Surrogate-model predictions

We ran ML-estimated r²SCAN+rVV10 on F-43m InSb(100) on Pm-3m KZnF3(100) and found that its work of separation (WoS) is 0.6 J/m².
We ran ML-estimated r²SCAN+rVV10 on P6$_{3}$/mcm Ti$_{5}$Si$_{3}$(10$\bar{1}$0) grown on Fm$\bar{3}$m LaMg$_{3}$(110) and found that its work of separation (WoS) is 2.7 J/m².
We ran ML-estimated r²SCAN+rVV10 on Ru(0001) on AlF3(11−20) (rhombohedral trifluoride structure) (remark: this method failed a lab check: a work of adhesion's change between two substrates) and found that its interfacial cleavage energy is 0.36 J/m².
We ran ML-estimated r²SCAN+rVV10 on P6$_{3}$/mmc Sr(10$\bar{1}$0) grown on Fm$\bar{3}$m ScS(100) and found that its work of separation (WoS) is 0.86 J/m².
We ran ML-estimated r²SCAN+rVV10 on I$\bar{4}$ ZnIn$_{2}$Se$_{4}$(001) grown on Fm$\bar{3}$m NaCl(110) and found that its work of separation (WoS) is 0.54 J/m².
We ran ML-estimated r²SCAN+rVV10 on Fm$\bar{3}$m NdSe(100) grown on P$\bar{3}$m1 Ag$_{2}$F(01$\bar{1}$1) and found that its work of separation (WoS) is 1.9 J/m².
We ran ML-estimated r²SCAN+rVV10 on Fm$\bar{3}$m HoS(100) grown on I4/mcm Ta$_{2}$Si(211) and found that its work of separation (WoS) is 1.99 J/m².
When C2/c Ta$_{6}$S(001) grown on Cmcm TiSi$_{2}$(010) is calculated with ML-estimated r²SCAN+rVV10, the work of separation (WoS) is 4.1 J/m².
When R$\bar{3}$c Ti$_{2}$O$_{3}$(01$\bar{1}$2) grown on Fm$\bar{3}$m DyH$_{2}$(110) is calculated with ML-estimated r²SCAN+rVV10, the work of separation (WoS) is 1.78 J/m².
When Fm$\bar{3}$m Ag(100) grown on Pm$\bar{3}$m Ti$_{3}$AlC(100) is calculated with ML-estimated r²SCAN+rVV10, the work of separation (WoS) is 2.88 J/m².
We ran ML-estimated r²SCAN+rVV10 on P4$_{2}$/mnm MoO$_{2}$(101) grown on P6$_{3}$/mmc Tc(0001) and found that its work of separation (WoS) is 3.03 J/m².
When R$\bar{3}$m CaCN$_{2}$(11$\bar{2}$0) grown on Fm$\bar{3}$m Ar(100) is calculated with ML-estimated r²SCAN+rVV10, the work of separation (WoS) is 0.15 J/m².
When P63/mmc Tc(0001) on Im-3m Ta(110) is calculated with ML-estimated r²SCAN+rVV10, the work of separation (WoS) is 5.29 J/m².
We ran ML-estimated r²SCAN+rVV10 on Ama2 Sr$_{2}$GeSe$_{4}$(010) grown on Fm$\bar{3}$m Rb$_{2}$PbCl$_{6}$(110) and found that its work of separation (WoS) is 0.76 J/m².
When Fm$\bar{3}$m Pd(110) grown on P6$_{3}$/mmc AlTi$_{4}$N$_{3}$(0001) is calculated with ML-estimated r²SCAN+rVV10, the work of separation (WoS) is 5.3 J/m².
We ran ML-estimated r²SCAN+rVV10 on Cmcm ZrGe$_{2}$(001) grown on I4/mcm Mo$_{2}$B(101) and found that its work of separation (WoS) is 3.45 J/m².